Estimates, from a fitted model

ML-estimated highest zone-center phonon frequency [wavenumbers]:
Nb₃GdO₉ = 896
Mo₂Co₃Tb₃O₁₃ = 801
Sn₄Au₄Tm₃ = 173
Ca2TiO4 = 693
Gd₀.₉₉Eu₀.₀₁H₃O₃ = 3459
Sn₂Bi₂O₇ = 728
Au₂HgK₂F₁₀ = 567
GaP₀.₁₂Sb₀.₈₈ (F4̄3m) = 324
Gd₁₀Ge₄O₂₃ = 789
La₁.₉₃Sr₀.₀₇NiO₄ = 693
Cu₃Ti₂Ge₃O₁₃ = 892
Sr₇H₁₂I₂ = 1142
Sr5Nb2H2O11 = 1753
NaCaCS3F = 1143
LiBr₀.₉₈I₀.₀₂ = 176
W₀.₂₅Cr₀.₇₅SF₄ = 782